Estimates from a network trained on simulations for real and hypothetical materials (not calculations).

ML-r²SCAN+rVV10 and r²SCAN run on C9H16O [P31] finished: mean longitudinal polar phonon = 49 meV
ML-r²SCAN+rVV10 and r²SCAN run on In2Cs6Te3S3 [Cm] finished: mean longitudinal polar phonon = 15 meV
ML-r²SCAN+rVV10 and r²SCAN run on BaMg3S4 (barium magnesium sulfide) [Cmmm] finished: mean longitudinal polar phonon = 39 meV
ML-r2SCAN run on Ag2BaSiS4 [I222] finished: mean longitudinal polar phonon = 24 meV
ML-r2SCAN run on CaMg2F8 (calcium magnesium fluoride) [I422] finished: mean longitudinal polar phonon = 52 meV
ML-r2SCAN run on IrAl6Sm3La2O18 [P-1] finished: mean longitudinal polar phonon = 61 meV
ML-r2SCAN run on BaB2C2 [P222] finished: mean longitudinal polar phonon = 53 meV
ML-r2SCAN run on CoRb2Sb2O7Br [P4/mmm] finished: mean longitudinal polar phonon = 39 meV